These calculated values have been blurred a little, so none is exact.

The valence band discontinuity ΔE_v (positive if higher in FeF₂) that approximate r²SCAN+rVV10 with HSE06 band edges assigns to tetragonal FeF₂(110) on top of trigonal SiO₂(011̄1) is 3.40 eV.
Approximate r²SCAN+rVV10 with HSE06 band edges puts the valence band discontinuity ΔE_v (positive if higher in Ca₂SiO₄) for orthorhombic Ca₂SiO₄(010) on top of tetragonal CuBSe₂(101) at about -3.11 eV.
Estimated valence band discontinuity ΔE_v (positive if higher in ZrO₂) for ferroelectric orthorhombic ZrO₂(110) on top of cubic InP(110) (approximate r²SCAN+rVV10 with HSE06 band edges): about -2.5 eV.
[approximate r²SCAN+rVV10 with HSE06 band edges] The valence band discontinuity ΔE_v (positive if higher in TiS₂) for P-3m1 TiS2(0001) on F-43m BAs(111)B is about -0.54 eV.
Modelling cubic PbSe(111) on top of orthorhombic Ag₃AsS₄(010) with approximate r²SCAN+rVV10 with HSE06 band edges, one finds that the valence band discontinuity ΔE_v (positive if higher in PbSe) is 1.7 eV.
The valence band discontinuity ΔE_v (positive if higher in AgYTe₂) that approximate r²SCAN+rVV10 with HSE06 band edges assigns to tetragonal AgYTe₂(100) on top of orthorhombic RbO(011) is -0.10 eV.
According to approximate r²SCAN+rVV10 with HSE06 band edges, the valence band discontinuity ΔE_v (positive if higher in AlP) for cubic AlP(110) on top of cubic Ca₃SnO(110) equals about -2.3 eV.
For Pnma YFeO3(100) on Pbcn Rh2O3(001), the valence band discontinuity ΔE_v (positive if higher in YFeO₃) at the approximate r²SCAN+rVV10 with HSE06 band edges level of theory is about -1.0 eV.
Modelling orthorhombic PbZrO₃(100) on top of tetragonal Cu₂S(101) with approximate r²SCAN+rVV10 with HSE06 band edges, one finds that the valence band discontinuity ΔE_v (positive if higher in PbZrO₃) is about -0.87 eV.
As for orthorhombic BaGeO₃(001) on top of tetragonal Bi₂O₂Te(112), the valence band discontinuity ΔE_v (positive if higher in BaGeO₃) with approximate r²SCAN+rVV10 with HSE06 band edges comes out at -2.91 eV.
The approximate r²SCAN+rVV10 with HSE06 band edges valence band discontinuity ΔE_v (positive if higher in Ga₂Se₃) for monoclinic Ga₂Se₃(010) on top of cubic SiC₂N₄(110) is 0.6 eV.
The valence band discontinuity ΔE_v (positive if higher in SrWO₄) for tetragonal SrWO₄(001) on top of monoclinic As₂Te₃(001), according to approximate r²SCAN+rVV10 with HSE06 band edges, is -3.48 eV.
Here the valence band discontinuity ΔE_v (positive if higher in HfSe₂) for P-3m1 HfSe2(0001) on F-43m ScPdSb(110) is given by approximate r²SCAN+rVV10 with HSE06 band edges as -0.1 eV.
We consider tetragonal SrTiN₂(001) on top of cubic CdF₂(111), for which the approximate r²SCAN+rVV10 with HSE06 band edges valence band discontinuity ΔE_v (positive if higher in SrTiN₂) is 4.56 eV.
The predicted valence band discontinuity ΔE_v (positive if higher in AlP) for cubic AlP(110) on top of orthorhombic La₃TaO₇(001), using approximate r²SCAN+rVV10 with HSE06 band edges, is 2.7 eV.
